Rough figures, taken from calculations and perturbed at random

Q: What does approximate HSE06 give for the (Sn_Hf–Ta_Hf) defect complex in monoclinic hafnium dioxide (P21/c) (remark: some electrons of Sn_Hf–Ta_Hf(-2) may be the host's own)?
A: The transition level above valence band (-1/-2) is 4.42 eV.

Q: What does approximate r2SCAN give for In migration by the interstitial mechanism in Al2O3 (R-3c) (corundum, charge +1)?
A: The migration barrier (along [0 0 1]) is 2.19 eV.